Output of a DFT surrogate (not simulated directly)

CaSi2Tc2Ag2As12W (P-6m2), (10-13) surface by ML-r2SCAN meta-GGA -> E_surf 0.8 J m⁻²
NbGa (Cmmm), (010)-oriented surface by ML-r2SCAN meta-GGA -> E_surf 1.5 J m⁻²
NaCdSb (R-3m), (10-11) surface by ML-r²SCAN+rVV10 -> E_surf 0.5 J m⁻²
Cu6SnSi (Pmm2), (111) surface by ML-r2SCAN meta-GGA -> E_surf 1.1 J m⁻²
hydrohalite (NaCl·2H2O), (031)-oriented surface by ML-r2SCAN meta-GGA -> E_surf 0.2 J m⁻²
BaSb2S4 (P-4m2), (111) surface by ML-r²SCAN+rVV10 -> E_surf 0.4 J m⁻²
NbBe3N3 (P-6m2), (0001)-oriented surface by ML-r2SCAN meta-GGA -> E_surf 1.8 J m⁻²
GaRuY (Pnma), (100)-oriented surface by ML-r2SCAN meta-GGA -> E_surf 1.5 J m⁻²